Estimates, from a fitted model

For each compound: ML-estimated static dielectric constant; ML-estimated fusion temperature [K]; ML-estimated band-gap energy [electron volts]
Al$_{0.75}$Ga$_{0.25}$P, 10.0 2000 2.45
Ti0.25Zr0.25Hf0.2Pt0.05Sn0.25O2, 31.4 1900 3.03
Sr$_{5}$P$_{2}$Sb$_{2}$O$_{15}$, 12.6 1900 4.90
PbTi$_{0.75}$Hf$_{0.25}$O$_{3}$, 165 1400 3.79
Na$_{2}$Cd$_{2}$SO$_{6}$ (space group C2/m), 9.1 1200 4.12
CdHfNb$_{2}$O$_{8}$, 24.6 1800 4.10
Ba$_{2}$CaTaO$_{6}$, 28.4 2700 4.42
Ca4La3YbO10, 23.0 2300 4.07
Mg$_{0.368}$Zn$_{0.552}$Ga$_{2}$O$_{4}$, 9.8 2000 4.71
LiTi$_{0.42}$Mn$_{1.58}$O$_{4}$, 17.5 1600 1.38
Ba$_{2}$In$_{0.98}$Pb$_{0.02}$NbLa$_{0.036}$O$_{6.054}$, 32.7 2200 3.60
NaVNiO$_{4}$, 8.1 1500 2.20
Y$_{4}$Zr$_{3}$O$_{12}$, 22.3 2600 5.20
Ba1.92Pr0.04Ce0.04Mg0.4Ni0.6Si2O7, 9.1 1900 4.45
RbLaTa$_{2}$O$_{4}$F$_{6}$, 20.8 1300 5.09
DyTaTiWS$_{8}$, 28.5 1500 0.58